- amorphous As15Se85: ML-r2SCAN+D3 (remark: a learned potential made the glass) predicted band gap excluding tail states 1.6 eV
- glassy Si17As22Sb37Te7S17 (at.%): ML-r2SCAN+D3 (remark: a learned potential made the glass) predicted band gap excluding tail states 1.2 eV